Predictions of a model fitted to DFT for real and hypothetical materials:

## TiCaSn (F-43m), (100) surface
ML-DFT-r2SCAN results
E_vac − EF: 3.13 eV

## InSb2Te (P4/mmm), (102) surface plane
ML-DFT-r2SCAN results
E_surf: 0.26 J/m^2

## RbAgO (110) (I4/mmm)/Te (10-10) (P3_121) junction
ML-r²SCAN+rVV10 with HSE06 band edges results
valence band offset ΔEv (positive if lower in Te): -0.77 eV

## Cu3VSe4 (110) (P-43m)/K3P (0001) (P6_3/mmc) junction
ML-r²SCAN+rVV10 with HSE06 band edges results
valence band offset ΔEv (positive if lower in K3P): -0.75 eV

## K(110) on V2O5(001) (shcherbinaite structure)
ML-r²SCAN+rVV10 with HSE06 band edges results
electron injection barrier: 0.35 eV

## PdTeSe in bilayer form
ML-r²SCAN+rVV10 results
remark: this method failed a lab check
work of separation: 0.597 J/m^2

## Mo (110) on top of MoO3 (100)
ML-r²SCAN+rVV10 results
remark: this method failed a lab check
work of separation: 2.56 J/m^2

## Hf5CN4 (R-3m), C and N on each other's sites, charge: 0
ML-DFT-r2SCAN results
formation energy of a pair of neighbouring anti-site defects: -0.14 eV

## BiFe7(VO4)8 (P1), (100) surface plane
ML-r²SCAN+U results
E_surf: 0.49 J/m^2

## PbHfO3/LaScxY1−xO3 (x = 0.75) interface, (001) orientation, at the in-plane lattice constant of LaAl0.75Sc0.25O3
an ML model of a dielectric-dependent hybrid+SOC results
remark: this method failed a lab check
valence band offset ΔEv (positive if lower in LaSc0.75Y0.25O3): 0.81 eV

## Ba3Zn7Ga32Ru8 (P-62m)
ML-DFT-r2SCAN results
shear modulus: 52 GPa

## amorphous Y2O3-doped HfO2 (21.2 mol% Y2O3)
ML-DFT-r2SCAN results
remark: a learned potential made the glass
static relative permittivity: 19.3

## Cs3K3Hf3AlGa3Se15 (P-1)
ML-r²SCAN+rVV10 results
average electron effective mass: 1.17 m0

## NaTlCuCl3 (P2_1/m)
ML-r²SCAN+rVV10 results
estimated bandgap energy: 2.12 eV

## TiZn (Pm-3m), (110) surface plane
ML-DFT-r2SCAN results
E_surf: 2.00 J/m^2

## a-Te83Zr17
ML-r²SCAN+rVV10 results
remark: a learned potential made the glass
ρ: 5.53 g/cm³

## a-S72Sb17Ga11
an ML model of a learned potential results
ρ: 3.31 g/cm³

## MgPd (111) (Pm-3m) on a FeAl3Si2 (001) (Pbcn) substrate
ML-r²SCAN+rVV10 results
remark: this method failed a lab check
work of separation: 3.39 J/m^2

## LaGaTe2 (R3m)
ML-r²SCAN+rVV10 results
enthalpy of formation: -1.14 eV atom⁻¹

## a-Nb85H15 (2.425 g/cc)
ML-r²SCAN+rVV10 results
remark: a learned potential made the glass
energy of formation: 0.20 eV atom⁻¹

## NiHg3Ge2F16 (P-1)
ML-DFT-HSE06 results
estimated bandgap energy: 3.41 eV

## NiAu4Zn2 (I4/mmm), (001) surface
ML-r²SCAN+rVV10 results
E_surf: 1.24 J/m^2

## Sr3Zn2Al (Pnma), (012) surface plane
ML-BEEF-vdW, on RPBE's structures results
E_ads of CO (BEEF-vdW): -1.12 eV

## CdZnSSe (R3m)
ML-DFT-r2SCAN results
average lattice thermal conductivity κL at 300 K without isotope scattering (Boltzmann transport equation, r2SCAN): 8.6 W/(m·K)

## MnBrF (P21/m)
ML-r²SCAN+U results
shear modulus: 12.2 GPa

## TiSi7C8 (F-43m)
ML-DFT-r2SCAN results
average lattice thermal conductivity κL at 300 K without isotope scattering (Boltzmann transport equation, r2SCAN): 204 W/(m·K)

## Zn3Hf on amorphous HfSiO4 with 2 O/nm² between them
ML-DFT-r2SCAN results
remark: a learned potential made the glass; this method failed a lab check
effective gate work function φm,eff: 4.19 eV

## Y6Sc2S (C2/m)
ML-r²SCAN+rVV10 results
Drude plasma energy ħΩ_p: 1.70 eV

## crystalline NbPt/a-Al2O3 interface
ML-DFT-r2SCAN results
remark: a learned potential made the glass; this method failed a lab check
effective gate work function φm,eff: 4.52 eV

## Na4Np3CeS8 (R-3m)
ML-DFT-HSE06 results
estimated bandgap energy: 1.51 eV

## Sr5Nb2O10 (C222_1)
ML-r²SCANh results
estimated bandgap energy: 4.31 eV

## ZnGa2O4 (Fd-3m)
ML-DFT-r2SCAN results
orientation-averaged linear expansion coefficient α(300 K): 6.6 10⁻⁶/K